crystal, symmetry, case, functional, heat-capacity-weighted anharmonic linewidth (% of frequency)
GdNbVAsO8, Cmc21, at 300 K, ML-r2SCAN, 3.25
Nd2Cu(SO4)2(TeO3)2, P-1, at 300 K, ML-r2SCAN, 2.94
AcTa6InN12, Cmce, at 300 K, ML-r2SCAN, 3.30
Nd2CoAg2O8, P-1, at 300 K, ML-r²SCAN+U, 2.19
MnO(SeO4), P-1, at 300 K, ML-r2SCAN, 1.93
barium metavanadate, Pnma, at 300 K, ML-r2SCAN, 2.74
HgGa2S4, I-4, at 300 K, ML-r2SCAN, 1.83
LaTb2LuSe6, R3, at 300 K, ML-r²SCAN+rVV10, 2.05
La2Mn(SO4)2(TeO3)2, P-1, at 300 K, ML-r2SCAN, 4.99
Ba2CuO2I2, I4/mmm, at 300 K, ML-r²SCAN+rVV10, 2.83
calcium pyrovanadate, P-1, at 300 K, ML-r2SCAN, 3.10
NaGaW2O8, R-3, at 300 K, ML-r2SCAN, 5.04
Mn4In2Si2Se3N8, Pnma, at 300 K, ML-r2SCAN, 1.38
zinc hexafluorostannate, R-3, at 300 K, ML-r²SCAN+U, 3.37
S2O5, P21, at 300 K, ML-r2SCAN, 4.31
CsIF2, Cmmm, at 300 K, ML-r2SCAN, 7.66
Cs2Na4CaB2O7, C2/m, at 300 K, ML-r2SCAN, 4.18
NiBiO4, Pnma, at 300 K, ML-r²SCAN+U, 2.17
Mn3Cr6In2Te2O24, P-1, at 300 K, ML-r²SCAN+U, 1.43
CeLu2In2Br3F12, P-1, at 300 K, ML-r²SCAN+U+rVV10, 4.87
La3GeIrO8, Pbca, at 300 K, ML-r2SCAN, 2.47
Sr(IO3)2·H2O, P21/c, at 300 K, ML-r2SCAN, 4.31
Mn3Ge2IrPd3O18, P-1, at 300 K, ML-r²SCAN+U, 1.01
La2Zr2O5S2, I4/mmm, at 300 K, ML-r2SCAN, 1.98
Li2NaGaP2, Ibam, at 300 K, ML-r²SCAN+rVV10, 3.21
ZnPtTeO6, P42nm, at 300 K, ML-r2SCAN, 0.97
K2LiAl3F12, R-3m, at 300 K, ML-r2SCAN, 5.31
Rb2SnO2, P212121, at 300 K, ML-r2SCAN, 5.16
RbNa2ZrF9, P42/mnm, at 300 K, ML-r2SCAN, 7.90
cadmium dibromide, P3m1, at 300 K, ML-r²SCAN+rVV10, 4.75
NiMnIrO6, P-31c, at 300 K, ML-r²SCAN+U, 1.04
Rb2GeO2, P212121, at 300 K, ML-r2SCAN, 5.75